According to ML-r2SCAN+rVV10, Ba<sub>2</sub>ZrSe<sub>4</sub> (space group #139) has a bulk modulus of 54 GPa.
According to an ML model of a dielectric-dependent hybrid + spin-orbit coupling, the LaGa<sub>0.25</sub>Sc<sub>0.75</sub>O<sub>3</sub>–PbSnO<sub>3</sub> heterointerface, coherently strained to (001)-oriented GdScO<sub>3</sub> (remark: this method failed a lab check) has a conduction band lineup (second layer measured from the first layer) of -2.8 eV.
According to ML-r2SCAN+U, TlCoO<sub>3</sub> (space group #148) has an electron effective mass of 0.3 m0.
At the ML-r2SCAN meta-GGA level, the zinc–calcium anti-site defect pair in Ca<sub>3</sub>ZnAl (space group #63) (charge: 0) shows an E<sub>f</sub> (close antisite pair) of 1.6 eV.
According to ML-r2SCAN+rVV10, Tl4YAc3S8 (space group R-3m) has an effective mass (holes) of 0.4 m0.
According to ML-DFT (PBEsol), Y<sub>3</sub>Si<sub>2</sub> (space group #127) has a shear modulus of 52 GPa.
According to ML-r2SCAN+rVV10 with HSE06 band edges, single-layer SnSe supported on Nb<sub>2</sub>CS<sub>2</sub> (remark: this method failed a lab check) has a Schottky barrier Φ<sub>n</sub> of 1.6 eV.
According to ML-r2SCAN+rVV10 with HSE06 band edges, a P-3m1 MgI<sub>2</sub>(0001)/P-3m1 Rb<sub>2</sub>PtC<sub>2</sub>(11-20) stack has a valence band lineup (film measured from the substrate) of -3.6 eV.
At the ML-r2SCAN with HSE06 band edges level, a nitrogen-on-oxygen substitution (N<sub>O</sub>) in NaPr(SeO<sub>4</sub>)<sub>2</sub> (space group #2) (remark: further charges may be stable; 4f levels left out) shows an acceptor ionization energy (0/-) of 3.4 eV.
At the ML-r2SCAN+rVV10 with HSE06 band edges level, the P6<sub>3</sub>/mmc Cd(0001)/Cmcm TlI(010) interface (remark: this method failed a lab check) shows a Schottky barrier Φ<sub>n</sub> of 0.6 eV.
According to ML-r2SCAN with HSE06 band edges, V on Zn's site in ZnBeSi2N4 (space group I-4) (remark: further charges may be stable) has an acceptor ionization energy (0/-) of 4.6 eV.
At the ML-HSEsol level, LaGaTe2 (space group P21/m) (remark: without LO-TO splitting) shows a highest Γ-point phonon frequency of 194 cm⁻¹.
According to ML-r2SCAN+rVV10, Fr<sub>2</sub>YbBr<sub>4</sub> (space group #139) has an effective mass (holes) of 35 m0.
At the ML-r2SCAN meta-GGA level, Ba<sub>2</sub>GdSi<sub>9</sub>Ge<sub>6</sub> (space group #166) shows a bulk modulus of 70 GPa.
According to ML-r2SCAN meta-GGA, largely disordered IrRh on amorphous ZrO2 with 4.5 O/nm² between them (remark: a learned potential made the glass; this method failed a lab check) has an EWF of 5.4 eV.
According to ML-HSE06 hybrid DFT, Cs<sub>4</sub>BeAs<sub>2</sub> (space group #166) has an optical permittivity ε<sub>opt</sub> of 4.6.
At the ML-r2SCAN meta-GGA level, a neutral Cd vacancy in Cd4BeS5 (space group I-4) (Cd-rich) shows a ΔE<sub>f</sub> of 4.2 eV.
According to ML-r2SCAN+rVV10, GaB<sub>3</sub>As<sub>4</sub> (space group #121) has a shear modulus of 102 GPa.
According to ML-HSE06 hybrid DFT, Ca<sub>3</sub>Se<sub>2</sub>O (space group #164) has an estimated energy band gap of 3.2 eV.
At the ML-r2SCAN+rVV10 level, C<sub>42</sub>Ge<sub>41</sub>N<sub>17</sub> glass (density 2.701 g/cm³) (remark: a learned potential made the glass) shows a ΔE<sub>f</sub> of 0.2 eV per atom.
According to ML-r2SCAN meta-GGA, PtCuSb<sub>4</sub> (space group #14) has a formation energy per atom of -0.2 eV per atom.
According to ML-r2SCAN with HSE06 band edges, Ag on Sn's site in HfNiSn (space group F-43m) (in the growth that favours it most) (remark: further charges may be stable) has an energy of defect formation with the Fermi level at the gap centre of 2.4 eV.
At the ML-r2SCAN meta-GGA level, the (101) face of HoAgOS (space group #129) (from the bulk band edges) (remark: 4f levels left out) shows an ionization potential (IP) of 5.0 eV.
According to ML-r2SCAN meta-GGA, Ru<sub>2</sub>NiAl<sub>4</sub> (space group #166) has an estimated energy band gap of 0.0 eV.
According to ML-r2SCAN meta-GGA, Sc2Se2S (space group Fddd) (temperature: 300) has an average LTC at 300 K excluding isotope scattering, from r2SCAN Boltzmann transport calculations of 4 W m⁻¹ K⁻¹.
At the ML-r2SCAN meta-GGA level, the (21-30) surface of AgRhSe2 (space group P63/mmc) shows an ionization potential (IP) of 5.3 eV.
At the ML-r2SCAN meta-GGA level, Mg2MnO4(BiO3) (space group P21) shows an electron effective mass of 6 m0.
At the ML-r2SCAN+rVV10 with HSE06 band edges level, a Pca2<sub>1</sub> HfO<sub>2</sub>(110)/R-3c Ba<sub>3</sub>W<sub>2</sub>O<sub>9</sub>(01-12) stack shows a valence band lineup (film measured from the substrate) of 0.3 eV.
At the ML-DD-RSH-CAM level, a fluorine-on-oxygen substitution (F<sub>O</sub>) in C<sub>19</sub>H<sub>20</sub>O (space group #36) (remark: further charges may be stable) shows an acceptor ionization energy (0/-) of 5.4 eV.
At the ML-r2SCAN meta-GGA level, PbTh(PO<sub>4</sub>)<sub>2</sub> (space group #147) shows a static ε<sub>r</sub> of 23.
According to ML-r2SCAN meta-GGA, Ca<sub>3</sub>YB<sub>2</sub>P<sub>2</sub>Pd<sub>13</sub> (space group #156) has an estimated energy band gap of 0.0 eV.
At the ML-r2SCAN+D3 level, amorphous Si61Ga8S21Se10 (remark: a learned potential made the glass) shows a formation energy E<sub>f</sub> of -0.3 eV per atom.